Properties predicted by machine learning for materials that may not exist (not simulated directly).

ML-r2SCAN with HSE06 band edges gives Y5Si3 on 6H-SiC(0001) (remark: this method failed a lab check) a Φ<sub>Bn</sub> of 0.9 eV.
ML-r2SCAN with HSE06 band edges gives a film of BeAu on InAs(100) (remark: this method failed a lab check) a Φ<sub>Bn</sub> of -0.4 eV.